1. Si0.03125Ge0.96875/Ge on Si0.75Ge0.25(001): ML-HSE06 with spin–orbit coupling (remark: this method failed a lab check) electron barrier from the first layer into the second 0.01 eV
2. interface of GaAsP (6.25% P) with In₀.₄₃₇₅Al₀.₃₁₂₅Ga₀.₂₅P on a (001) GaAs substrate: ML-HSE06 with spin–orbit coupling (remark: this method failed a lab check) electron barrier from the first layer into the second 0.18 eV
3. interface of GeSn (12.5% Sn) with SiGe (40.625% Ge) on a (001) Si substrate: ML-HSE06 with spin–orbit coupling (remark: this method failed a lab check) electron barrier from the first layer into the second -0.12 eV
4. interface of InAsP (25% P) with In₀.₃₁₂₅Al₀.₆₈₇₅As₀.₇₅Sb₀.₂₅ on a (110) InAs substrate: ML-HSE06 with spin–orbit coupling (remark: this method failed a lab check) electron barrier from the first layer into the second 0.69 eV
5. Si0.15625Ge0.84375/Si0.9375Sn0.0625 on Si0.25Ge0.75(001): ML-HSE06 with spin–orbit coupling (remark: this method failed a lab check) electron barrier from the first layer into the second -0.62 eV
6. interface of AlGaAs (68.75% Al) with In₀.₆₈₇₅Al₀.₃₁₂₅As₀.₆₂₅P₀.₃₇₅ on a (001) GaAs substrate: ML-HSE06 with spin–orbit coupling (remark: this method failed a lab check) electron barrier from the first layer into the second -0.29 eV
7. interface of In₀.₃₁₂₅Al₀.₆₈₇₅As₀.₃₁₂₅Sb₀.₆₈₇₅ with InGaAs (68.75% In) on a (001) GaSb substrate: ML-HSE06 with spin–orbit coupling (remark: this method failed a lab check) electron barrier from the first layer into the second -1.23 eV
8. interface of AlGaSb (18.75% Al) with In₀.₈₇₅Al₀.₁₂₅As₀.₃₇₅Sb₀.₆₂₅ on a (001) GaSb substrate: ML-HSE06 with spin–orbit coupling (remark: this method failed a lab check) electron barrier from the first layer into the second -0.55 eV
9. In0.5625Ga0.4375As/In0.3125Al0.6875As0.9375Sb0.0625 on In0.25Al0.75As(001): ML-HSE06 with spin–orbit coupling (remark: this method failed a lab check) electron barrier from the first layer into the second 0.78 eV
10. interface of GaAs with AlInAs (50% Al) on a (001) GaAs substrate: ML-HSE06 with spin–orbit coupling (remark: this method failed a lab check) electron barrier from the first layer into the second 0.11 eV
11. interface of InAlAs (50% In) with AlGaSb (81.25% Al) on a (110) InP substrate: ML-HSE06 with spin–orbit coupling (remark: this method failed a lab check) electron barrier from the first layer into the second 0.26 eV
12. InAs0.75P0.25/In0.1875Ga0.8125Sb on In0.3125Al0.6875Sb(001): ML-HSE06 with spin–orbit coupling (remark: this method failed a lab check) electron barrier from the first layer into the second 0.58 eV
13. interface of Al₀.₃₁₂₅Ga₀.₆₈₇₅As₀.₉₃₇₅Sb₀.₀₆₂₅ with AlGaAs (25% Al) on a (001) In₀.₄₉₈Ga₀.₅₀₂As substrate: ML-HSE06 with spin–orbit coupling (remark: this method failed a lab check) electron barrier from the first layer into the second -0.04 eV
14. interface of ZnSSe (87.5% Se) with CdMgS (68.75% Cd) on a (110) GaAs substrate: ML-HSE06 with spin–orbit coupling (remark: this method failed a lab check) electron barrier from the first layer into the second -0.35 eV
15. interface of In₀.₁₈₇₅Al₀.₆₈₇₅Ga₀.₁₂₅N with AlGaN (12.5% Al) on a (0001) Al₀.₁₈₇₅Ga₀.₈₁₂₅N substrate: ML-HSE06 with spin–orbit coupling (remark: this method failed a lab check) electron barrier from the first layer into the second -0.07 eV
16. interface of AlAs with In₀.₈₁₂₅Al₀.₀₆₂₅Ga₀.₁₂₅As on a (110) GaAs substrate: ML-HSE06 with spin–orbit coupling (remark: this method failed a lab check) electron barrier from the first layer into the second -0.54 eV
17. interface of InAlAs (56.25% In) with AlGaSb (31.25% Al) on a (001) GaSb substrate: ML-HSE06 with spin–orbit coupling (remark: this method failed a lab check) electron barrier from the first layer into the second 0.66 eV
18. interface of SiGe (87.5% Ge) with In₀.₅Al₀.₃₁₂₅Ga₀.₁₈₇₅As on a (001) Si₀.₀₃Ge₀.₉₇ substrate: ML-HSE06 with spin–orbit coupling (remark: this method failed a lab check) electron barrier from the first layer into the second -0.11 eV
19. AlAs0.75P0.25/In0.125Al0.25Ga0.625P on In0.25Ga0.75P(001): ML-HSE06 with spin–orbit coupling (remark: this method failed a lab check) electron barrier from the first layer into the second 0.23 eV
20. interface of ZnCdTe (6.25% Zn) with InAlSb (37.5% In) on a (001) In₀.₂₅Al₀.₇₅Sb substrate: ML-HSE06 with spin–orbit coupling (remark: this method failed a lab check) electron barrier from the first layer into the second 0.42 eV
21. interface of CdSe with CdSTe (37.5% Te) on a (001) Zn₀.₃₁₂₅Cd₀.₆₈₇₅Se substrate: ML-HSE06 with spin–orbit coupling (remark: this method failed a lab check) electron barrier from the first layer into the second 0.22 eV
22. In0.4375Al0.25Ga0.3125P/AlAs on GaAs(001): ML-HSE06 with spin–orbit coupling (remark: this method failed a lab check) electron barrier from the first layer into the second -0.13 eV
23. interface of Si₀.₄₀₆₂₅Ge₀.₅₆₂₅Sn₀.₀₃₁₂₅ with Si on a (001) Ge substrate: ML-HSE06 with spin–orbit coupling (remark: this method failed a lab check) electron barrier from the first layer into the second -0.57 eV
24. interface of Al₀.₀₆₂₅Ga₀.₉₃₇₅As₀.₃₁₂₅P₀.₆₈₇₅ with ZnSSe (75% Se) on a (001) Al₀.₅Ga₀.₅P substrate: ML-HSE06 with spin–orbit coupling (remark: this method failed a lab check) electron barrier from the first layer into the second -0.14 eV